ML-r²SCAN+rVV10 predicts that single-layer TiS$_3$ on a Pd(100) electrode has an unrelaxed interfacial cleavage energy of 1.92 J/m2.
ML-r²SCAN+rVV10 gives monoclinic La$_9$Mg$_3$Cu$_6$Ge$_2$C$_3$ (C2/m) a bulk modulus B of 58 GPa.
ML-r²SCAN+rVV10 predicts that a-Hf$_{32.4}$Te$_{2.4}$O$_{56}$N$_{9.1}$ (remark: a learned potential made the glass) has an E-modulus of 147 GPa.
ML-r²SCAN with HSE06 band edges gives the Rb vacancy in monoclinic Rb$_2$GeS$_3$ (Cc) (remark: further charges may be stable) a (0/-1) thermodynamic transition level above the valence band edge of 1.10 eV.
ML-r²SCAN, from the Fermi surface predicts that tetragonal Mg$_{10}$Co$_4$TcSn$_{18}$ (I4/mmm) has an average plasma frequency of 2.79 eV.
ML-r²SCAN+rVV10 gives monoclinic Cs$_5$La$_3$Cd$_3$PbBr$_{22}$ (P2$_1$/m) an electron band mass of 3.5 m₀.
ML-r²SCAN+U gives orthorhombic Mg$_{14}$CdZnO$_{16}$ (Pmmm) an estimated VBM–CBM gap of 3.33 eV.
ML-r²SCAN+rVV10 gives orthorhombic scandium trifluoride (Pnma) an estimated VBM–CBM gap of 7.03 eV.
ML-r2SCAN gives RuO2 on GaSb(110) an interface energy per unit area of -2.21 J/m2.
ML-r²SCAN+rVV10 predicts that tetragonal BaLa$_2$Sb$_2$ (P4/mbm) has an estimated VBM–CBM gap of 0.00 eV.
ML-HSE06 gives hexagonal Au$_2$TaF$_3$ (P6/mmm) an estimated VBM–CBM gap of 0.00 eV.
ML-r²SCAN+rVV10 predicts that orthorhombic C$_{12}$H$_{12}$NaO$_{12}$Sm (C222$_1$) has a modulus of elasticity in shear of 14.6 GPa.
ML-r2SCAN predicts that Pb2CuMnO6 (Fm-3m) has an estimated VBM–CBM gap of 0.00 eV.
ML-r²SCAN with hybrid band edges gives La$_{0.7}$In$_{0.3}$O$_{1.5}$/single-layer WSe$_2$ (remark: a learned potential made the glass; this method failed a lab check) a conduction-edge offset (La$_{0.7}$In$_{0.3}$O$_{1.5}$ relative to WSe$_2$) of 2.01 eV.
an ML model of a dielectric-dependent hybrid + spin-orbit coupling gives the junction between Ba$_{0.5}$Ca$_{0.5}$GeO$_3$ and KNbO$_3$ (substrate: PbTiO$_3$(001)) (remark: this method failed a lab check) a conduction-band offset (KNbO$_3$ minus Ba$_{0.5}$Ca$_{0.5}$GeO$_3$) of 0.78 eV.
ML-r²SCAN with HSE06 band edges predicts that the interface between Pt$_5$Ga$_3$ and ZnO(10-10) (remark: this method failed a lab check) has an n-type Schottky barrier of 0.05 eV.
ML-r²SCAN+rVV10 predicts that W$_2$C(101) (ζ-Fe2N structure) with a Be(0001) overlayer (remark: this method failed a lab check) has a work of interfacial separation per unit area of 3.55 J/m2.
ML-r2SCAN gives amorphous tungsten-molybdenum alloy (74 at.% W and 26 at.% Mo) (remark: a learned potential made the glass) a mass density ρ$_m$ of 16.16 g/cc.
ML-r²SCAN+rVV10 with HSE06 band edges gives Ta vacancy in Cu3TaTe4 (P-43m) (remark: further charges may be stable) a (0/-1) thermodynamic transition level above the valence band edge of 0.77 eV.
ML-HSE06 gives HfPaVTe6 (P42nm) an ion-clamped dielectric constant of 12.5.
ML-r²SCAN+rVV10 with HSE06 band edges gives a substitutional N impurity at the O site in tetragonal Sr$_5$OSe$_4$ (I4) (remark: further charges may be stable) a (0/-1) thermodynamic transition level above the valence band edge of 1.81 eV.
ML-HSE06 predicts that monoclinic potassium pyrovanadate (C2/c) has an estimated VBM–CBM gap of 5.11 eV.
ML-HSE06 gives a (001)-oriented orthorhombic Ba$_3$Ni$_2$O$_5$ surface (Immm) (from the bulk band edges) an IP of 2.98 eV.
ML-r2SCAN gives tetragonal CeSnOS$_2$ (P4/nmm) an electron-phonon resistivity at 300 K of 50 micro-ohm cm.
ML-r2SCAN predicts that monoclinic RhTiCo$_2$ (C2) has an ω$_p$ of 3.28 eV.
ML-r2SCAN gives amorphous In61Zr21B11Al7 oxynitride with 28% N (remark: a learned potential made the glass) an ε$_s$ of 19.1.
ML-r2SCAN predicts that orthorhombic RhPd$_6$Pt$_5$ (Immm) has a modulus of elasticity in shear of 70 GPa.
ML-r²SCAN+rVV10 with HSE06 band edges gives cubic BaSnO$_3$(100) with an antiperovskite K$_3$OI(110) overlayer a valence-band offset (K$_3$OI minus BaSnO$_3$) of 1.71 eV.
ML-r²SCAN+rVV10 with HSE06 band edges gives hexagonal BaAgSb(10-10) with a rhombohedral Ba$_3$As$_2$O$_8$(01-12) overlayer a valence-band offset (Ba$_3$As$_2$O$_8$ minus BaAgSb) of -4.57 eV.
ML-PBEsol gives a (01-12)-oriented rhombohedral V$_2$IrN surface (R3m) a workfunction of 4.46 eV.
ML-r²SCAN+rVV10 gives cubic AuZn(111) deposited on rhombohedral Bi$_2$Te$_3$(0001) (remark: this method failed a lab check) an interface separation energy of 0.76 J/m2.
ML-r²SCAN+rVV10 gives orthorhombic Cs$_2$GeOF$_4$ (Cmcm) a formation enthalpy of -2.79 eV atom⁻¹.